Properties predicted by machine learning for possibly hypothetical materials (not simulated directly):

trigonal NaLaBe₂H₈ (space group P-3) by ML-DFT (r2SCAN) -> V/N 11 Å3/atom
monoclinic Eu₂GdTaO₆ (space group P2₁/c) by ML-r²SCAN shifted to the HSE06 gap -> real part of the refractive index for E ∥ c at 589 nm 2.5